# Neural-network predictions for possibly hypothetical materials (not first-principles results)

Compound  Symmetry  Theory  Result
Ca$_7$In$_5$Sn$_6$Ge  No. 6  ML-r²SCAN  E$_{coh}$ 3.20 eV per atom
SrLaCoCu8Pd8  I4/mmm  ML-r²SCAN  electrical resistivity times electron MFP 23.0 ×10⁻¹⁶ Ω m²
Cu$_8$P  No. 139  ML-r²SCAN  vib. free energy (600 K) -149 meV/atom
LiPrO$_2$  No. 141  ML-HSE06  refractive index n 1.92